Surrogate-model predictions

ZrSiO4 in I41/amd, vanadium migration by the interstitial mechanism, zircon-type, charge +3 by ML-estimated r2SCAN → migration barrier 0.81 eV
cubic BN, nearest-neighbour configuration of P at a site normally held by N and Ge on the B sublattice by ML-estimated HSE06 (remark: shallow levels aren't counted) → thermodynamic +1/-1 level above the valence band 4.98 eV
diamond-cubic Ge in Fd-3m, 1NN complex of one In atom in place of a host Ge atom with interstitial Cr by ML-HSE06 → binding energy (attraction positive) for In_Ge(-1) + Cr_i(+1) → In_Ge–Cr_i(0) 0.52 eV
c-In2O3, complex of lithium on the indium site and a Co_i interstitial by ML-estimated HSE06 (remark: shallow levels aren't counted) → position of the +1/0 level above the VBM 1.73 eV
zinc-blende GaAs, Ca replacing a Ga atom paired with a Cr interstitial by ML-HSE06 → energy released by the reaction Ca_Ga(-1) + Cr_i(+1) → Ca_Ga–Cr_i(0) 0.53 eV
monoclinic HfO2 in P21/c, interstitial F atom with an interstitial Ni atom as its nearest neighbour by ML-HSE06 (remark: shallow levels aren't counted) → thermodynamic -1/-2 level above the valence band 5.55 eV
silicon, Ba on Si moving with a neighbouring V_Si [+2] by surrogate r2SCAN → migration enthalpy 2.36 eV
molybdenite (MoS2) in P63/mmc, Ba occupying one Mo site paired with In at a site normally held by Mo at nearest-neighbour distance by ML-HSE06 → binding energy with pair and constituents neutral 1.06 eV
α-Al2O3, nearest-neighbor pair of an extra, interstitial fluorine atom and an extra, interstitial copper atom by ML-estimated HSE06 → complex binding energy with E_F at the valence band's top -0.44 eV
zinc-blende InP in F-43m, substitutional Ga on the P site next to a single B atom replacing In by ML-estimated HSE06 (remark: shallow levels aren't counted) → thermodynamic 0/-1 level above the valence band 0.92 eV
rutile GeO2 in P42/mnm, vacancy of Ge next to interstitial Ni by surrogate HSE06 → reaction energy gain for v_Ge(0) + Ni_i(+2) → v_Ge–Ni_i(+2) 2.12 eV
wurtzite AlN, Mg_Al substitution paired with a Sc atom occupying an Al site by ML-predicted HSE06 (remark: shallow levels aren't counted) → position of the 0/-1 level above the VBM 0.72 eV